Estimates, from a fitted model

compound | ML-estimated atomic volume [Å³]
K2ThP2O8 is 14.36
NpFe2Ge2 (space group I4/mmm) is 16.46
Ca5USn2O12 is 13.46
Sr2YPaO6 (space group Fm-3m) is 15.59
MgU2Rh3 (space group #194) is 18.26
BaTh2Te5 (space group #14) is 34.4
As4O19Sr3U2 is 14.91
K3NpF7 is 17.27
NaNpB5O12Cl is 12.72
BiCO5U is 14.66
Ga2.9Al0.1Np is 19.34
CCsF5H5Np is 13.27
Am2Cr3O10 (space group #15) is 13.15
UHg2W2O10 is 13.69
RbNpTlS3 is 28.5
UH14C4N2F6 is 9.19
NaUAuO5 is 14.75